Estimated by a model fitted to DFT

[ML-estimated r2SCAN+rVV10] FeAl3Si2(001) (Pbcn) covered by CrO2(110) (P42/mnm): work per unit area to separate the interface into two free surfaces = 3.41 J/m^2
[ML-estimated r2SCAN+rVV10] Sr(001) on Ca-ended CaTiO3(010) (orthorhombic perovskite structure) (remark: this method failed a lab check: a work of adhesion's change between two substrates): reversible work per unit area to separate the interface into two free surfaces = 0.72 J/m^2
[ML-estimated r2SCAN+rVV10] P6/mmm LaGa2(10-12) on P-6m2 WC(10-10): work per unit area to separate the interface into two free surfaces = 2.66 J/m^2
[ML-estimated r2SCAN+rVV10] Y4C5(010) (Pbam) covered by ZrGe(001) (Pnma): work per unit area to separate the interface into two free surfaces = 2.55 J/m^2
[ML-estimated r2SCAN+rVV10] SrCO3(101) (Pnma) covered by ZrC(100) (Fm-3m) (remark: this method failed a lab check: work of separation): work per unit area to separate the interface into two free surfaces = 0.71 J/m^2
[ML-estimated r2SCAN+rVV10] Immm V3B4(110) on Pm-3m ScPd3(110): work per unit area to separate the interface into two free surfaces = 3.62 J/m^2
[ML-estimated r2SCAN+rVV10] TiN(001) on MgWO4(010) (wolframite structure) (remark: this method failed a lab check: a work of adhesion's change between two substrates): reversible work per unit area to separate the interface into two free surfaces = 0.75 J/m^2
[ML-estimated r2SCAN+rVV10] CaZn2P2(0001) (P-3m1) covered by MoSi2(110) (I4/mmm) (remark: this method failed a lab check: work of separation): work per unit area to separate the interface into two free surfaces = 1.56 J/m^2
[ML-estimated r2SCAN+rVV10] ScB2(0001) (P6/mmm) covered by Ru(10-10) (P63/mmc): work per unit area to separate the interface into two free surfaces = 5.83 J/m^2
[ML-estimated r2SCAN+rVV10] Cu2HgGeS4(110) (I-42m) covered by IrO2(100) (P42/mnm) (remark: this method failed a lab check: work of separation): work per unit area to separate the interface into two free surfaces = 1.46 J/m^2
[ML-estimated r2SCAN+rVV10] ZrW2(110) (Fd-3m) covered by Ru2Si(100) (Pnma): work per unit area to separate the interface into two free surfaces = 6.27 J/m^2
[ML-estimated r2SCAN+rVV10] SrTiO3(100) (Pm-3m) covered by NiAl(110) (Pm-3m) (remark: this method failed a lab check: work of separation): work per unit area to separate the interface into two free surfaces = 1.42 J/m^2
[ML-estimated r2SCAN+rVV10] RbHoS2(0001) (R-3m) covered by NiAl(110) (Pm-3m) (remark: this method failed a lab check: work of separation): work per unit area to separate the interface into two free surfaces = 0.28 J/m^2
[ML-estimated r2SCAN+rVV10] Sr(001) on TaB(111) (CrB structure) (remark: this method has passed no lab check, and failed one on pairs that react): reversible work per unit area to separate the interface into two free surfaces = 1.84 J/m^2
[ML-estimated r2SCAN+rVV10] NaHF2(01-12) (R-3m) covered by PbF2(110) (Fm-3m): work per unit area to separate the interface into two free surfaces = 0.38 J/m^2
[ML-estimated r2SCAN+rVV10] Mg2NF(101) (I41/amd) covered by TlInTe2(110) (I4/mcm): work per unit area to separate the interface into two free surfaces = 0.49 J/m^2
[ML-estimated r2SCAN+rVV10] ThN(111) (Fm-3m) covered by NbN(10-10) (P-6m2): work per unit area to separate the interface into two free surfaces = 3.39 J/m^2
[ML-estimated r2SCAN+rVV10] TeO3(01-12) (R-3c) covered by YZn(100) (Pm-3m) (remark: this method failed a lab check: work of separation): work per unit area to separate the interface into two free surfaces = 9.28 J/m^2
[ML-estimated r2SCAN+rVV10] Co2Si(001) (Pnma) covered by ThRh3(100) (Pm-3m): work per unit area to separate the interface into two free surfaces = 4.43 J/m^2
[ML-estimated r2SCAN+rVV10] P63/mmc Ta2GaC(0001) on I4/m Ga2Te5(101) (remark: this method failed a lab check: work of separation): work per unit area to separate the interface into two free surfaces = 3.02 J/m^2
[ML-estimated r2SCAN+rVV10] Pr2O2S(0001) (P-3m1) covered by FePt(101) (P4/mmm) (remark: this method failed a lab check: work of separation): work per unit area to separate the interface into two free surfaces = 1.33 J/m^2
[ML-estimated r2SCAN+rVV10] Mg2PN3(100) (Cmc21) covered by NaScO2(0001) (R-3m): work per unit area to separate the interface into two free surfaces = 1.17 J/m^2
[ML-estimated r2SCAN+rVV10] K(110) on C(110) (diamond structure) (remark: this method failed its lab check): reversible work per unit area to separate the interface into two free surfaces = 1.35 J/m^2
[ML-estimated r2SCAN+rVV10] ZrO2(100) (Pca21) covered by Ta2Te3(20-1) (C2/m) (remark: this method failed a lab check: work of separation): work per unit area to separate the interface into two free surfaces = 0.31 J/m^2
[ML-estimated r2SCAN+rVV10] P63/mmc TiSe(10-10) on P-3m1 SrMg2As2(10-11) (remark: this method failed a lab check: work of separation): work per unit area to separate the interface into two free surfaces = 0.37 J/m^2
[ML-estimated r2SCAN+rVV10] TaP(101) (I41md) covered by TiO(20-1) (C2/m): work per unit area to separate the interface into two free surfaces = 2.53 J/m^2
[ML-estimated r2SCAN+rVV10] NiAl(110) on B-ended TiB2(0001) (aluminium diboride structure) (remark: this method has passed no lab check, and failed one on pairs that react): reversible work per unit area to separate the interface into two free surfaces = 3.89 J/m^2
[ML-estimated r2SCAN+rVV10] MoC(11-20) (P-6m2) covered by BaMoO3(111) (Pm-3m): work per unit area to separate the interface into two free surfaces = 3.93 J/m^2
[ML-estimated r2SCAN+rVV10] SrTl(100) (Pm-3m) covered by Ir2P(111) (Fm-3m): work per unit area to separate the interface into two free surfaces = 2.52 J/m^2
[ML-estimated r2SCAN+rVV10] Sb2Te2Se(0001) (R-3m) covered by Ti5Si3(0001) (P63/mcm) (remark: this method failed a lab check: work of separation): work per unit area to separate the interface into two free surfaces = 2.26 J/m^2
[ML-estimated r2SCAN+rVV10] La2O2Se(01-11) (P-3m1) covered by ScAlN2(010) (Pmc21) [wurtzite (10-10)]: work per unit area to separate the interface into two free surfaces = 1.26 J/m^2
[ML-estimated r2SCAN+rVV10] I4/mmm La2BiO2(103) on Pm-3m AuZn(110): work per unit area to separate the interface into two free surfaces = 1.31 J/m^2